Calculated results with some random noise added

* HfO2 [Pca21], C on O's site next to Zr on Hf's site: approximate HSE (remark: the host may rearrange around C_O–Zr_Hf(+4); C_O–Zr_Hf(+4) may not be converged) (4+/3+) transition level above the valence band 2.61 eV